Surrogate-model predictions

ML-estimated HSE06 hybrid DFT predicts that the Mn_i–Y_Al center in corundum (Al2O3) has a binding energy (positive if they attract) (between neutral defects) of 0.35 eV.

ML-predicted HSE06 hybrid DFT predicts that the V_Al–Ta_Al center in aluminum nitride AlN has a binding energy (positive if they attract) (Ta_Al(+2) + v_Al(-3) → Ta_Al–v_Al(-1)) of 3.64 eV.